Surrogate-model predictions

Formula  Space group  System  Theory  Result
CaF2  Fm-3m  Zn on Ca's site next to Zr on Ca's site  ML-hybrid DFT (HSE06)  binding energy (positive if they attract) (Zn_Ca(-2) + Zr_Ca(0) → Zn_Ca–Zr_Ca(-2)) 0.73 eV
corundum (Al₂O₃)  -  C-Sb pair (CAl–SbAl)  ML-estimated hybrid DFT (HSE06)  binding energy (positive if they attract) (C_Al(+1) + Sb_Al(0) → C_Al–Sb_Al(+1)) 1.97 eV
alpha-quartz SiO₂  -  H-K pair (Hᵢ–Kᵢ)  ML-hybrid DFT (HSE06)  binding energy (positive if they attract) (H_i(+1) + K_i(+1) → H_i–K_i(+2)) -0.99 eV
wurtzite GaN  P6₃mc  Hf-P pair (HfGa–PN)  estimated hybrid DFT (HSE06)  binding energy (positive if they attract) (Fermi level at the conduction band's bottom) -0.22 eV
molybdenite (MoS₂)  P6₃/mmc  Nb-Cu pair (Nb_Mo–Cuᵢ)  ML-hybrid DFT (HSE06)  binding energy (positive if they attract) (Fermi level at the conduction band's bottom) 0.21 eV
sinoite (Si₂N₂O)  -  Sr-C pair (Sr_Si–Cᵢ)  ML-hybrid DFT (HSE06)  binding energy (positive if they attract) (between neutral defects) 3.41 eV
rutile SnO2  P42/mnm  Sr on Sn's site next to interstitial Sn  estimated hybrid DFT (HSE06)  binding energy (positive if they attract) (Sr_Sn(-1) + Sn_i(+4) → Sr_Sn–Sn_i(+3)) 3.35 eV
baddeleyite-type HfO₂  -  Se-F pair (Se_O–Fᵢ)  ML-predicted hybrid DFT (HSE06)  binding energy (positive if they attract) (Fermi level at the conduction band's bottom) 0.47 eV
InGaZnO4  P2/m  Ca on Ga's site next to Ti on Ga's site, an ordered alloy  ML-predicted hybrid DFT (HSE06)  binding energy (positive if they attract) (Ca_Ga(0) + Ti_Ga(+1) → Ca_Ga–Ti_Ga(+1)) 0.24 eV
4H-SiC  -  In-P pair (InC–PC)  ML-hybrid DFT (HSE06)  binding energy (positive if they attract) (Fermi level at the valence band's top) -0.62 eV
ZnTe  F-43m  interstitial Be next to interstitial Be  ML-estimated hybrid DFT (HSE06)  binding energy (positive if they attract) (Be_i(+2) + Be_i(+2) → Be_i–Be_i(+4)) -1.34 eV
cubic In₂O₃  -  Mg-S pair (MgIn–SO)  ML-hybrid DFT (HSE06)  binding energy (positive if they attract) (Mg_In(-1) + S_O(+2) → Mg_In–S_O(+1)) 1.42 eV
cubic GaAs  -  Ti-vacancy pair (TiGa–VGa)  estimated hybrid DFT (HSE06)  binding energy (positive if they attract) (between neutral defects) 0.95 eV
zinc-blende InP  F-43m  Ga on P's site next to interstitial Cl  estimated hybrid DFT (HSE06)  binding energy (positive if they attract) (Ga_P(0) + Cl_i(+1) → Ga_P–Cl_i(+1)) 0.8 eV
hexagonal La₂O₃  P-3m1  C-Li pair (C_O–Liᵢ)  ML-estimated hybrid DFT (HSE06)  binding energy (positive if they attract) (between neutral defects) 2.42 eV
wurtzite AlN  P63mc  Fe on Al's site next to O on N's site  ML-predicted hybrid DFT (HSE06)  binding energy (positive if they attract) (Fe_Al(-1) + O_N(-1) → Fe_Al–O_N(-2)) 0.65 eV
alpha-quartz GeO₂  P3₁21  S-Cl pair (S_O–Clᵢ)  estimated hybrid DFT (HSE06)  binding energy (positive if they attract) (between neutral defects) 0.56 eV
h-BN  -  Be-Se pair (BeB–SeN)  ML-hybrid DFT (HSE06)  binding energy (positive if they attract) (Be_B(0) + Se_N(+1) → Be_B–Se_N(+1)) 1.4 eV
CuAu-I ordered InGaAs2  P-4m2  W on In's site next to Y on In's site, an ordered alloy  ML-predicted hybrid DFT (HSE06)  binding energy (positive if they attract) (Fermi level at the conduction band's bottom) 0.07 eV
monoclinic ZrO2  P21/c  Ta on Zr's site next to W on Zr's site  ML-hybrid DFT (HSE06)  binding energy (positive if they attract) (between neutral defects) 0.14 eV
2H-WSe₂  P6₃/mmc  F-Ge pair (FSe–GeW)  ML-predicted hybrid DFT (HSE06)  binding energy (positive if they attract) (F_Se(+1) + Ge_W(-1) → F_Se–Ge_W(0)) 1 eV
antiferrodistortive SrTiO₃  -  La-K pair (La_Sr–Kᵢ)  ML-hybrid DFT (HSE06)  binding energy (positive if they attract) (La_Sr(+1) + K_i(+1) → La_Sr–K_i(+2)) -0.16 eV
β-Si₃N₄  -  Ge-P pair (GeSi–PSi)  surrogate hybrid DFT (HSE06)  binding energy (positive if they attract) (Ge_Si(0) + P_Si(+1) → Ge_Si–P_Si(+1)) 0.05 eV
zinc-blende ZnSe  F-43m  Zr-H pair (Zr_Zn–Hᵢ)  estimated hybrid DFT (HSE06)  binding energy (positive if they attract) (Zr_Zn(+2) + H_i(+1) → Zr_Zn–H_i(+3)) -0.63 eV
cubic BAs  -  Cd-K pair (Cd_B–Kᵢ)  surrogate hybrid DFT (HSE06)  binding energy (positive if they attract) (Fermi level at mid-gap) 0.81 eV
wurtzite ZnO  P6₃mc  C-Nb pair (CZn–NbZn)  ML-estimated hybrid DFT (HSE06)  binding energy (positive if they attract) (between neutral defects) 0.96 eV
diamond cubic Si  Fd-3m  Fe-Na pair (Feᵢ–Naᵢ)  surrogate hybrid DFT (HSE06)  binding energy (positive if they attract) (Fe_i(0) + Na_i(+1) → Fe_i–Na_i(+1)) 0.15 eV
cubic MgO  Fm-3m  Ga-Re pair (GaMg–ReMg)  ML-hybrid DFT (HSE06)  binding energy (positive if they attract) (Ga_Mg(+1) + Re_Mg(0) → Ga_Mg–Re_Mg(+1)) 0.16 eV
Cu2O  Pn-3m  As on O's site next to Zn on Cu's site  ML-predicted hybrid DFT (HSE06)  binding energy (positive if they attract) (As_O(-1) + Zn_Cu(+1) → As_O–Zn_Cu(0)) 1.09 eV
zinc-blende GaSb  -  Mn-O pair (Mnᵢ–Oᵢ)  surrogate hybrid DFT (HSE06)  binding energy (positive if they attract) (Fermi level at mid-gap) 0.39 eV